## Cu8GeS6 (Pna21), (100) surface
ML-RPBE results
oxygen adsorption energy calculated with the RPBE functional: 1.83 eV

## YIr3Sn (Cm), (110) surface
an ML model of the study of adsorption in HSE06 (starting from r2SCAN+rVV10's structures) results
HSE06 adsorption energy of S: -2.47 eV

## Cu14SeS4O3 (#65), (010) face
ML-RPBE results
energy of adsorption of CO (GGA-RPBE): -0.48 eV

## Pd6AuIn (#141), (101) face
an ML model of the study of adsorption in HSE06+D4 (starting from r2SCAN's structures) results
HSE06+D4 adsorption energy of oxygen: 1.53 eV